# Predictions of a model fitted to DFT

Calculations on Cs<sub>2</sub>TlMg<sub>2</sub>F<sub>7</sub> (I4/mmm, #139) with ML-DFT (r2SCAN) yield an electron effective mass of 0.89 mₑ.

With ML-r2SCAN with HSE06 band edges, we obtain for a MoIr contact on AlGaAs<sub>2</sub>(001) (remark: this method failed a lab check) an electron injection barrier of 0.91 eV.

With ML-DFT (r2SCAN), we obtain for the Ti<sub>2</sub>SiN<sub>4</sub>(021) surface (Cmc2<sub>1</sub>, #36) a WF of 5.64 eV.

With ML-r2SCAN, quasi-harmonic to first order, we obtain for NaTaWN<sub>4</sub> (C222<sub>1</sub>, #20) a r²SCAN orientation-averaged coefficient of linear thermal expansion at room temperature of 6.4 ppm/°C.

With ML-DFT (r2SCAN), we obtain for La4Ni3Rh (Imm2) a bulk modulus K of 60 GPa.

Calculations on melt-quenched amorphous iron-barium-boron (57 at.% Fe, 19 at.% Ba and 24 at.% B) with ML-DFT (r2SCAN) (remark: a learned potential made the glass) yield a material density of 5.74 g/cm^3.

With ML-DFT (r2SCAN), we obtain for the Hf<sub>5</sub>Al<sub>11</sub>(114) surface (P4mm, #99) a r²SCAN adsorption energy of OH of -2.01 eV.

Calculations on LaAl0.75Sc0.25O3/YSc0.5Lu0.5O3 on BiYO3(001) with an ML model of a dielectric-dependent hybrid + spin-orbit coupling (remark: this method failed a lab check) yield a VBM of LaAl<sub>0.75</sub>Sc<sub>0.25</sub>O<sub>3</sub> relative to YSc<sub>0.5</sub>Lu<sub>0.5</sub>O<sub>3</sub> of -0.05 eV.